# Values estimated by a neural network for known or invented materials (not calculations)

Q: What does ML-HSE06+SOC give for the Al0.6875Ga0.3125As0.5Sb0.5–CdS1−xTex (x = 0.1875) heterointerface, coherently strained to (110)-oriented InP (remark: this method failed a lab check)?
A: The conduction band offset (CdS0.8125Te0.1875 relative to Al0.6875Ga0.3125As0.5Sb0.5) is -1.01 eV.

Q: What does ML-HSE06+SOC give for the AlP–AlxGa1−xSb (x = 0.1875) heterointerface, coherently strained to (001)-oriented GaSb (remark: this method failed a lab check)?
A: The conduction band offset (Al0.1875Ga0.8125Sb relative to AlP) is 0.68 eV.

Q: What does ML-HSE06+SOC give for the Cd0.5625Mg0.4375Se0.75Te0.25–CdSe heterointerface, coherently strained to (001)-oriented GaSb (remark: this method failed a lab check)?
A: The conduction band offset (CdSe relative to Cd0.5625Mg0.4375Se0.75Te0.25) is -0.58 eV.

Q: What does ML-HSE06+SOC give for In0.5625Al0.4375P/ZnS0.5Se0.25Te0.25 on Zn0.5625Cd0.4375Se(110) (remark: this method failed a lab check)?
A: The conduction band offset (ZnS0.5Se0.25Te0.25 relative to In0.5625Al0.4375P) is -0.25 eV.

Task: estimate the ML-HSE06+SOC result for the In0.75Ga0.25As0.5625Sb0.4375–HgxMg1−xSe (x = 0.125) heterointerface, coherently strained to (001)-oriented GaSb (remark: this method failed a lab check).
Answer: conduction band offset (Hg0.125Mg0.875Se relative to In0.75Ga0.25As0.5625Sb0.4375) 0.65 eV

Q: What does ML-HSE06+SOC give for the AlAs1−xSbx (x = 0.8125)–InAs1−xPx (x = 0.125) heterointerface, coherently strained to (001)-oriented In0.6875Ga0.3125P (remark: this method failed a lab check)?
A: The conduction band offset (InAs0.875P0.125 relative to AlAs0.1875Sb0.8125) is -0.73 eV.

Task: estimate the ML-HSE06+SOC result for the In0.5Al0.375Ga0.125P–AlP heterointerface, coherently strained to (001)-oriented GaAs (remark: this method failed a lab check).
Answer: conduction band offset (AlP relative to In0.5Al0.375Ga0.125P) -0.50 eV

Task: estimate the ML-HSE06+SOC result for the HgxMg1−xTe (x = 0.5)–InSb heterointerface, coherently strained to (001)-oriented Hg0.625Zn0.375Te (remark: this method failed a lab check).
Answer: conduction band offset (InSb relative to Hg0.5Mg0.5Te) -0.26 eV

Q: What does ML-HSE06+SOC give for In0.625Ga0.375As0.8125P0.1875/In0.75Al0.25As0.375P0.625 on GaSb(110) (remark: this method failed a lab check)?
A: The conduction band offset (In0.75Al0.25As0.375P0.625 relative to In0.625Ga0.375As0.8125P0.1875) is 0.42 eV.

Q: What does ML-HSE06+SOC give for GaAs0.875P0.125/In0.125Ga0.875As on InP(001) (remark: this method failed a lab check)?
A: The conduction band offset (In0.125Ga0.875As relative to GaAs0.875P0.125) is -0.16 eV.

Task: estimate the ML-HSE06+SOC result for the ZnxCd1−xTe (x = 0.1875)–HgxCd1−xTe (x = 0.125) heterointerface, coherently strained to (110)-oriented CdTe (remark: this method failed a lab check).
Answer: conduction band offset (Hg0.125Cd0.875Te relative to Zn0.1875Cd0.8125Te) -0.17 eV

Q: What does ML-HSE06+SOC give for In0.125Al0.875As/In0.125Al0.875P on GaP(001) (remark: this method failed a lab check)?
A: The conduction band offset (In0.125Al0.875P relative to In0.125Al0.875As) is -0.06 eV.